Surrogate-model predictions

Formula & Symmetry & System & Functional & Remark & Result \\
\hline
ceria (CeO2) & Fm-3m & Al on Ce's site next to Sc on Ce's site & ML-estimated HSE06 & - & binding energy (positive if they attract) (Al_Ce(+1) + Sc_Ce(0) → Al_Ce–Sc_Ce(+1)) 1.08 eV \\
silicon & - & complex of a Na interstitial defect and a Si vacancy & ML-HSE06 & - & binding energy (positive if they attract) (v_Si(-1) + Na_i(+1) → v_Si–Na_i(0)) 1.02 eV \\
rhombohedral lanthanum aluminate & R-3c, No. 167 & interstitial Pt (Pt_i) diffusion, rhombohedral, singly positive & estimated HSE06 & - & migration barrier 2.11 eV \\
cubic cuprous oxide & Pn-3m, No. 224 & interstitial Sn (Sn_i) diffusion, cuprite, net charge +4 & surrogate r2SCAN & - & migration barrier 1.12 eV \\
GaP & F-43m & As migration by the interstitial mechanism, zinc-blende, charge +1 & ML-predicted r2SCAN & - & migration barrier 0.72 eV \\
monoclinic ZrO2 & P21/c & Ta on Zr's site next to interstitial Fe & ML-predicted HSE06 & shallow levels aren't counted & transition level above valence band (-1/-2) 5.12 eV \\
rutile tin dioxide & - & complex of a Sn-site vacancy and a S atom occupying an O lattice site & ML-predicted HSE06 & - & binding energy (positive if they attract) (Fermi level at mid-gap) 6.01 eV \\
monoclinic hafnium oxide & P21/c, No. 14 & complex of a Cr interstitial defect and a Si atom occupying an O lattice site & ML-predicted HSE06 & - & binding energy (positive if they attract) (Si_O(+6) + Cr_i(+2) → Si_O–Cr_i(+8)) -1.61 eV \\
zinc-blende GaAs & F-43m & Se on As's site next to Sn on Ga's site & ML-HSE06 & - & binding energy (positive if they attract) (Se_As(+1) + Sn_Ga(+1) → Se_As–Sn_Ga(+2)) -0.48 eV \\
low quartz (silica) & - & complex of a H interstitial defect and an O-site vacancy & ML-estimated HSE06 & shallow levels aren't counted & transition level above valence band (+3/+1) 1.3 eV \\
cadmium telluride & - & complex of a Cd-site vacancy and a N atom occupying a Te lattice site & ML-estimated HSE06 & - & binding energy (positive if they attract) (Fermi level at mid-gap) -0.33 eV \\
BN & F-43m & K on B's site next to W on B's site & surrogate HSE06 & - & binding energy (positive if they attract) (K_B(-1) + W_B(+2) → K_B–W_B(+1)) 3.21 eV \\
sinoite (disilicon dinitride oxide) & - & complex of a Zr atom occupying a Si lattice site and a Re atom occupying a Si lattice site & surrogate HSE06 & shallow levels aren't counted & transition level above valence band (-1/-2) 5.98 eV \\
zircon (ZrSiO4) & - & complex of an In atom occupying a Zr lattice site and an Ag atom occupying a Zr lattice site & ML-estimated HSE06 & - & binding energy (positive if they attract) (Ag_Zr(+1) + In_Zr(0) → Ag_Zr–In_Zr(+1)) 0.35 eV \\
gallium nitride & - & complex of a Ga-site vacancy and a Li atom occupying a Ga lattice site & estimated HSE06 & shallow levels aren't counted & transition level above valence band (-1/-2) 1.89 eV \\
magnesium oxide & - & interstitial Pt (Pt_i) diffusion, doubly positive & ML-r2SCAN & - & migration barrier 1.2 eV \\